Estimates, from a fitted model

Columns: ML-estimated elastic stiffness constant C44 [gigapascals]; ML-estimated energy of formation [eV/atom]; ML-estimated Debye characteristic temperature [K]
cubic MnHfCu2 (space group No. 225): 78 -0.18 298
Co0.9Li0.1: 100 -0.02 436
C2O: 5.8 -0.15 297
HfP2O7: 42 -3.0 485
CsKCl2: 5.3 -2.3 176
MoNbV0.94W0.06: 45 -0.09 352
Nd4MgCo: 19 -0.14 182
KAgBr2: 6.8 -1.3 155
MoAs0.747P0.083: 110 -0.33 406
Ni2MnAs: 69 -0.33 241
Rh3C: 76 -0.01 381
Re0.7Tc0.3: 150 -0.06 416
Ni0.98B0.02: 120 -0.02 466
MoO0.0098N0.9702: 200 -0.49 632
trigonal SnIr2Se6 (space group No. 164): 22 -0.41 200
KCaF3: 21 -3.7 419
Lu0.39Gd0.61VO4: 46 -3.1 395
Al2.61Ga0.39Ni2: 90 -0.58 540
Rb2Tl3CoI3Br4: 6.0 -1.1 109
Nd0.1La0.9S1.85: 39 -2.2 302
Mn3Al2Ge3O12: 90 -2.4 607
EuIn9Ru2: 38 -0.29 200
Fe0.05Ni0.95: 130 -0.03 465
cubic Sn0.05Mn0.95 (space group No. 213): 90 -0.04 403